Crystal, Symmetry, Method, Remark, Result
"non-crystalline aluminum phosphorus oxynitride (P/(Al+P) = 0.21, N/(N+O) = 0.76)", -, ML-r2SCAN+rVV10, a learned potential made the glass, formation energy -1.66 eV/atom
Ru4Zn2Ca, No. 65, ML-r2SCAN, -, plasma frequency 4.11 eV